# Surrogate-model predictions for known or invented materials (not first-principles results)

We ran ML-RPBE on the C₈Br₈ (101) surface [I4₁/a] and found that its RPBE adsorption energy of H is 0.9 eV.
When the Cd₃BeS₄ (100) surface [P4̄3m] is calculated with an ML model of the study of adsorption in HSE06 (starting from r2SCAN's structures), the H adsorption energy (HSE06) is 1.0 eV.
We ran ML-r2SCAN on the La₄Bi₃Se (011̄8) surface [R3̄m] and found that its ΔE_H* (r2SCAN) is -0.1 eV.
We ran an ML model of the study of adsorption in HSE06+D4 (starting from r2SCAN's structures) on the Ho₃Co₁₁B₄ (101̄0) surface [P6/mmm] and found that its CO adsorption energy (HSE06+D4) is -2.7 eV.
We ran ML-BEEF-vdW, on RPBE's structures on the Ta₃S₄ (101̄0) surface [P6₃/m] and found that its BEEF-vdW adsorption energy of CO is -2.3 eV.
We ran ML-BEEF-vdW, on RPBE's structures on the (110) surface of In2SnTe [I-42d] and found that its BEEF-vdW adsorption energy of CO is -0.1 eV.
We ran ML-r2SCAN on the Sr₂SnRuO₆ (113̄) surface [P2₁/c] and found that its ΔE_COOH* (r2SCAN) is -1.5 eV.
When the chalcopyrite magnesium germanium diarsenide (101) surface is calculated with an ML model of the study of adsorption in HSE06 (starting from r2SCAN's structures), the C adsorption energy (HSE06) is 3.8 eV.
When the (021) surface of Pd3Cu2In2 [C2/m] is calculated with ML-RPBE, the RPBE adsorption energy of H is -0.1 eV.
When the NaCu₄O₅ (001) surface [I4/m] is calculated with ML-r2SCAN, the ΔE_H* (r2SCAN) is -1.3 eV.
When the (10-11) surface of LaTiSi3 [P63/mmc] is calculated with an ML model of the study of adsorption in HSE06+D4 (starting from r2SCAN's structures), the E_ads(H) from HSE06+D4 is -0.7 eV.
When the (10-11) surface of TcAg2Zn [R-3m] is calculated with ML-RPBE, the RPBE adsorption energy of CO is -1.3 eV.
We ran ML-RPBE on the FePd₂ (100) surface [I4₁/amd] and found that its RPBE adsorption energy of H is -0.2 eV.
When the KOH·4H₂O (102̄) surface [P2₁/c] is calculated with ML-RPBE, the RPBE adsorption energy of H is 1.1 eV.
When the (100) surface of BaSrTi2O6 [I4mm] is calculated with ML-RPBE, the RPBE adsorption energy of H is 0.3 eV.
We ran an ML model of the study of adsorption in HSE06 (starting from r2SCAN's structures) on the Ca₃Pd₂Au (210) surface [P4/mmm] and found that its H adsorption energy (HSE06) is -0.5 eV.